compound, theory, unrelaxed work of separation [J/m²]
Cu(111) contact to ML WSe₂, ML-r²SCAN+rVV10, 0.8
Cu(111) contact to ML SnS, ML-r²SCAN+rVV10, 1.0
Pb(110) contact to ML SnS, ML-r²SCAN+rVV10, 0.5
Ru(101̄1) contact to ML SnS, ML-r²SCAN+rVV10, 3.2
Ta(100) contact to ML HfS₂, ML-r²SCAN+rVV10, 2.9
Au(111) contact to ML PtSe₂, ML-r²SCAN+rVV10, 0.8
Td-MoTe₂ contact to ML TiS₃, ML-r²SCAN+rVV10, 0.3
PtTe contact to ML arsenene, ML-r²SCAN+rVV10, 0.3
Ca₂N contact to ML SnO, ML-r²SCAN+rVV10, 1.3
Ru(0001) contact to ML MoS₂, ML-r²SCAN+rVV10, 1.7
monolayer phosphorene on Ca2N, ML-r²SCAN+rVV10, 1.8
IrTe₂ contact to ML MoSSe (Se side down), ML-r²SCAN+rVV10, 0.3